* Ca2ZnSe3 (space group No. 36): ML-DFT (r2SCAN) Frohlich constant for electrons 1.1
* Y7AlGa16Au16 (space group No. 127): ML-DFT (r2SCAN) first (lowest) plasmon energy 13 eV
* HfSePd (space group No. 38): ML-DFT (r2SCAN) cohesive energy 5.3 eV per atom
* Hf2LiInIr2Sn3 (space group No. 38): ML-DFT (r2SCAN) Poisson's ratio (μ) 0.32
* Hf2Ta3In3Pb2O10 (space group P3m1): ML-DFT (r2SCAN) absorptive part of the interband relative permittivity at 0.5 eV 14
* NiPd5Ga6 (space group No. 71): ML-DFT (r2SCAN) cohesive energy 4.0 eV per atom
* Hf2CH2 (space group No. 164): ML-DFT (r2SCAN) L* (CIELAB colour) 70
* LaPdPtIn (space group No. 187): ML-DFT (r2SCAN) reflection dip wavelength λ_dip 519 nm
* Ba2LuZn4Al3 (space group P-4m2): ML-DFT (r2SCAN) reflectance at a wavelength of 650 nm 56 %
* CsAgCeBr6 (space group No. 163): ML-hybrid DFT (HSE06) estimated minimum direct energy gap 1.9 eV
* Ge6Si2Sc (space group No. 15): ML-DFT (r2SCAN) estimated band gap including spin-orbit coupling 0.0 eV
* Sc12Bi3SeS2N3 (space group No. 5): ML-DFT (r2SCAN) absorptive part of the interband relative permittivity at 0.75 eV 29
* ordered Na5Hf0.25Zr1.75F13 (space group No. 33): ML-DFT (r2SCAN) Frohlich constant for electrons 18
* Cu2CdSiTe2Se2 (space group Fmm2), Li on Cd's site: ML-r²SCAN+rVV10 with HSE06 band edges (remark: further charges may be stable) E_CBM - E(0/-) 1.1 eV
* Ra2CaAl2As4 (space group No. 12): ML-hybrid DFT (HSE06) estimated minimum direct band gap with spin-orbit coupling 0.8 eV
* GaAsO3 (space group No. 182), 300 K: ML-DFT (r2SCAN) median mean free path of heat-carrying phonons 80 nm
* BeGePON3 (space group No. 18): ML-hybrid DFT (HSE06) estimated minimum direct energy gap 5.1 eV
* CrTiAsO6 (space group No. 163), 300 K: ML-r²SCAN+U heat-capacity-weighted anharmonic phonon linewidth as a percentage of frequency 1.2
* monoclinic CaGa2O4, Ni-on-Ga substitution (Ni(Ga)): ML-r²SCAN, against HSE06's band edges depth ΔE of the deepest defect level from the closer of E_c and E_v 2.1 eV
* InAs (space group No. 216), Ni-on-In substitution (Ni(In)): ML-r²SCAN+rVV10, against HSE06's band edges depth ΔE of the deepest defect level from the closer of E_c and E_v 0.14 eV
* U2Ir3Al (space group No. 12): ML-DFT (r2SCAN) maximum plasma energy ħω_p 2.4 eV
* I4/mcm Ta2Si(101) on P-4m2 AlInP2(100) [zincblende (110)]: ML-r²SCAN+rVV10 minimum interfacial distance 2.4 angstrom
* In3B7AsP4 (space group No. 215): ML-DFT (r2SCAN) largest effective transverse piezoelectric coefficient of a clamped film 0.11 C/m2
* NbAsO4 (space group No. 2): ML-DFT (r2SCAN) non-SOC r2SCAN band gap 2.8 eV